Predictions of a model fitted to DFT (not simulated directly).

## amorphous Si0.14As0.39Se0.47
an ML model of a learned potential results
mass density: 3.78 g/cc

## amorphous Sb0.36Te0.64
an ML model of a learned potential results
mass density: 6.07 g/cc

## amorphous Mg53Al41Sc6 oxide
an ML model of a learned potential results
mass density: 2.98 g/cc

## a-Si14As54Te15Se17 (at.%)
an ML model of a learned potential results
mass density: 4.28 g/cc

## amorphous Ga0.84La0.11Mg0.05O1.475
an ML model of a learned potential results
mass density: 4.50 g/cc

## amorphous SiMgAlTaOxNy (Si:Mg:Al:Ta = 36:30:20:14, O:N = 60:40)
an ML model of a learned potential results
mass density: 3.91 g/cc

## a-(SiO2)0.595(La2O3)0.19(TiO2)0.214
an ML model of a learned potential results
mass density: 3.98 g/cc

## amorphous As0.09Te0.68Se0.23
an ML model of a learned potential results
mass density: 5.41 g/cc

## amorphous Si73Sc27 oxynitride with 35% N
an ML model of a learned potential results
mass density: 2.91 g/cc

## amorphous Ge0.16As0.1Sb0.27Se0.47
an ML model of a learned potential results
mass density: 4.95 g/cc

## amorphous Ga0.48Si0.02Te0.13Se0.37
an ML model of a learned potential results
mass density: 4.68 g/cc

## amorphous Si79Mg21 oxynitride with 17% N
an ML model of a learned potential results
mass density: 2.51 g/cc